Estimates from a network trained on simulations for real and hypothetical materials.

When triclinic CrNbF$_6$ (P$\bar{1}$) is calculated with ML-r2SCAN+U, the electron effective mass is 9.0 m_e.